Estimates from a network trained on simulations for materials that may not exist:

monolayer WSSe (S side down) on Pd(111) by ML-r²SCAN+rVV10 with HSE06 band edges (remark: this method failed a lab check) -> electron barrier 0.9 eV
Au(111)/1L SnO junction by ML-r²SCAN+rVV10 with HSE06 band edges (remark: this method failed a lab check) -> electron barrier 1.5 eV
monolayer InSe on Ni(100) by ML-r²SCAN+rVV10 with HSE06 band edges (remark: this method failed a lab check) -> electron barrier 0.6 eV
Ga(010)/1L Bi2Se3 junction by ML-r²SCAN+rVV10 with HSE06 band edges (remark: this method failed a lab check) -> electron barrier -0.8 eV
AuAl2(111)/1L WSe2 junction by ML-r²SCAN+rVV10 with HSE06 band edges (remark: this method failed a lab check) -> electron barrier 0.7 eV
monolayer PtTe2 on Pb(111) by ML-r²SCAN+rVV10 with HSE06 band edges (remark: this method failed a lab check) -> electron barrier 0.6 eV
Ta(110)/1L HfSe2 junction by ML-r²SCAN+rVV10 with HSE06 band edges (remark: this method failed a lab check) -> electron barrier 0.3 eV
Pb(110)/1L SnSe2 junction by ML-r²SCAN+rVV10 with HSE06 band edges (remark: this method failed a lab check) -> electron barrier 0.1 eV
ZrC(100)/1L WSe2 junction by ML-r²SCAN+rVV10 with HSE06 band edges (remark: this method failed a lab check) -> electron barrier 0.5 eV
Nb(110)/1L MoSi2N4 junction by ML-r²SCAN+rVV10 with HSE06 band edges (remark: this method failed a lab check) -> electron barrier 0.1 eV
Ti3C2Cl2/1L HfS2 junction by ML-r²SCAN+rVV10 with HSE06 band edges (remark: this method failed a lab check) -> electron barrier 0.2 eV
ZrSiS/1L PdS2 junction by ML-r²SCAN+rVV10 with HSE06 band edges (remark: this method failed a lab check) -> electron barrier 0.8 eV